# ML estimates for possibly hypothetical materials (not simulated directly)

Calculations on CaLaMn metallic glass (atomic ratio Ca:La:Mn = 63:23:14) with ML-DFT-r2SCAN (remark: a learned potential made the glass) yield a density of 2.8 g/cm³.
With ML-r2SCAN+rVV10, we obtain for a-Ta₁₈.₉Al₇.₅Ti₅O₆₈.₆ (remark: a learned potential made the glass) a density of 6.3 g/cm³.
Calculations on IrMoNiB metallic glass (atomic ratio Ir:Mo:Ni:B = 68:15:11:6) with ML-DFT-r2SCAN (remark: a learned potential made the glass) yield a density of 15.8 g/cm³.
With ML-r2SCAN+rVV10, we obtain for a-AlGeSe (atomic ratio Al:Ge:Se = 26:12:62) (remark: a learned potential made the glass) a density of 4.0 g/cm³.
Calculations on amorphous Ta49Sr43Te8 oxide with ML-r2SCAN+rVV10 (remark: a learned potential made the glass) yield a density of 6.4 g/cm³.
With ML-r2SCAN+rVV10, we obtain for a-Nb₂₂.₄Pb₇Ti₂.₆O₆₈.₁ (remark: a learned potential made the glass) a density of 5.2 g/cm³.
With ML-r2SCAN+rVV10, we obtain for a-Ge₂₅.₅Al₆.₉Zr₂.₁O₆₅.₅ (remark: a learned potential made the glass) a density of 3.8 g/cm³.
Calculations on amorphous Co51W24P16B9 with ML-DFT-r2SCAN (remark: a learned potential made the glass) yield a density of 11.5 g/cm³.
With ML-r2SCAN+rVV10, we obtain for a-In₃₇.₄Sr₃.₃O₅₉.₃ (remark: a learned potential made the glass) a density of 6.7 g/cm³.
Calculations on a-Al–La–Y–B–O–N (19 at.% Al, 9.9 at.% La, 7.8 at.% Y, 4.5 at.% B, 52.3 at.% O and 6.5 at.% N) with ML-r2SCAN+rVV10 (remark: a learned potential made the glass) yield a density of 4.4 g/cm³.
Calculations on a-Sc₁₃.₈Hf₁₃.₈Al₉.₇O₆₂.₈ with ML-r2SCAN+rVV10 (remark: a learned potential made the glass) yield a density of 6.1 g/cm³.
With ML-r2SCAN+rVV10, we obtain for a-GeSbTeSe (atomic ratio Ge:Sb:Te:Se = 4:22:34:40) (remark: a learned potential made the glass) a density of 5.3 g/cm³.
With ML-r2SCAN+rVV10, we obtain for a-Si–Al–O–N (29 at.% Si, 14.3 at.% Al, 11.3 at.% O and 45.4 at.% N) (remark: a learned potential made the glass) a density of 3.0 g/cm³.
Calculations on WTa metallic glass (atomic ratio W:Ta = 55:45) with ML-DFT-r2SCAN (remark: a learned potential made the glass) yield a density of 16.6 g/cm³.
Calculations on a-Nb–Mg–O–N (26.5 at.% Nb, 10.8 at.% Mg, 33.8 at.% O and 28.8 at.% N) with ML-r2SCAN+rVV10 (remark: a learned potential made the glass) yield a density of 4.8 g/cm³.
With ML-r2SCAN+rVV10, we obtain for a-GeSbTe (atomic ratio Ge:Sb:Te = 14:13:73) (remark: a learned potential made the glass) a density of 5.6 g/cm³.